Approximate values: calculated results with some random noise added.

The approximate DFT-r2SCAN result for the E(3-/4-) - E_VBM of the complex formed by W substituting for Hf and interstitial O in m-HfO₂ (remark: the host may rearrange around W_Hf–O_i(-3); the host may rearrange around W_Hf–O_i(-4)) is about 4.5 eV.
The approximate DFT-HSE06 functional places the E(0/-) - E_VBM for the complex formed by Al substituting for Zr and Si substituting for Zr in monoclinic ZrO₂ at 1.27 eV.
Note that the approximate PBE0 E(+/-) - E_VBM for the complex formed by a vacant O site and H at an interstitial site in baddeleyite-type HfO₂ (remark: the atom fills the vacancy) is 5.4 eV.
Our approximate DFT-r2SCAN estimate of the E(2-/3-) - E_VBM for the complex formed by Al substituting for Si and C substituting for Si in beta-Si₃N₄ (P6₃/m) is about 4.84 eV.
In the approximate DFT-r2SCAN description of the complex formed by Cl substituting for O and Sr substituting for Zr in baddeleyite (ZrO₂) (remark: Cl_O–Sr_Zr(+1) has rearranged away from the named sites; the host may rearrange around Cl_O–Sr_Zr(+1)), the E(3+/+) - E_VBM is about -0.32 eV.
The E(3+/2+) - E_VBM obtained with approximate PBE0 for the complex formed by C substituting for O and Zr substituting for Si in α-quartz SiO₂ (remark: C_O–Zr_Si(+3) has rearranged away from the named sites; C_O–Zr_Si(+3) may not be converged; C_O–Zr_Si(+2) may not be converged) is 1.8 eV.
Property: E(0/2-) - E_VBM; system: the complex formed by Cl substituting for O and H at an interstitial site in alpha-Al₂O₃ (R3̄c) (remark: at or just beyond a band edge in HSE06); approximate PBE0 value: about 9.38 eV.
Next is the complex formed by Ga substituting for Al and Y substituting for Al in wurtzite AlN (P6₃mc), where approximate DFT-HSE06 puts the E(+/0) - E_VBM at -0.39 eV.
As for the complex formed by F substituting for O and Y substituting for Al in alpha-Al₂O₃, the E(+/-) - E_VBM with approximate PBE0 comes out at 7.31 eV.
